Properties predicted by machine learning for known or invented materials (not calculations)

Within ML-r2SCAN with HSE06 band edges, F on O's site in Ca4Ta2O9 (P21/c) (in the growth that favours it most) (remark: further charges may be stable) is found to have an energy of defect formation with the Fermi level at the gap centre of -0.83 eV. Within ML-r2SCAN with HSE06 band edges, the point defect V_Bi in monoclinic AlScBi2O6 (P21/c) (at the chemical potential limit most favorable to the defect) (remark: further charges may be stable) is found to have an energy of defect formation with the Fermi level at the gap centre of -0.22 eV. Within ML-r2SCAN with HSE06 band edges, the point defect Se_i in cubic ordered Cd0.125Mg0.875Se (F-43m) (at the chemical potential limit most favorable to the defect) (remark: further charges may be stable) is found to have an energy of defect formation with the Fermi level at the gap centre of 1.50 eV. Within ML-r2SCAN with HSE06 band edges, O vacancy in Ra5Nb4O15 (P-3m1) (in the growth that favours it most) (remark: further charges may be stable) is found to have an energy of defect formation with the Fermi level at the gap centre of -1.95 eV.